| crystal | symmetry | theory | remark | predicted VBM–CBM gap [eV] |
|---|---|---|---|---|
| monoclinic calcium pyrovanadate | No. 12 | ML-HSE | - | 4.78 |
| monoclinic SrAs2O6 | No. 12 | ML-HSE | - | 5.49 |
| orthorhombic Ca3SiAs4 | No. 62 | ML-HSE | - | 1.37 |
| trigonal AuLaN2 | No. 152 | ML-DD-r²SCANH with spin-orbit coupling | - | 1.87 |
| triclinic Al7La9O24 | No. 2 | ML-HSE | - | 5.65 |
| tetragonal Ga4Te6AuS8 | No. 115 | ML-HSE | - | 0.06 |
| monoclinic CsSbAsS | No. 9 | ML-HSE | - | 1.67 |
| hexagonal ZrSc2O5 | No. 194 | ML-HSE | - | 4.13 |
| orthorhombic ScCaLiS3 | No. 63 | ML-HSE | - | 2.53 |
| Cs2NaAlZn2Te4Se5 | P-1 | ML-DD-r²SCANH with spin-orbit coupling | - | 2.23 |
| Al3AsSe3 | R3m | ML-DD-RSH-CAM with spin-orbit coupling | - | 2.40 |
| Y4H7Br4F | P-3m1 | ML-HSE | - | 2.58 |
| rhombohedral BiSn2Zn | No. 160 | ML-HSE06 with spin-orbit coupling | - | 0.00 |
| tetragonal CrTa4C4 | No. 87 | ML-HSE | - | 0.00 |
| hexagonal Ca3RuC3N3 | No. 176 | ML-HSE | - | 0.46 |
| K11Rb11Te4As2S4 | Pm | ML-HSE06+D3 | - | 1.55 |
| monoclinic RuDy2Ba3O8 | No. 10 | ML-HSE | 4f levels left out | 1.81 |
| hexagonal Rh2NbF13 | No. 176 | ML-HSE | - | 2.14 |
| RbPaS3 | R-3 | ML-HSE | - | 3.02 |
| rhombohedral Nb2NSe2 | No. 166 | ML-HSE | - | 0.00 |
| trigonal Rh2AgCsS4 | No. 164 | ML-HSE | - | 1.81 |
| tetragonal Ag3Ga2Cr3MnN12 | No. 82 | ML-HSE | - | 0.00 |
| triclinic La3BaSbSi3O13 | No. 2 | ML-HSE | - | 5.19 |
| Nd2SSe2 | Pnma | ML-HSE | 4f levels left out | 1.10 |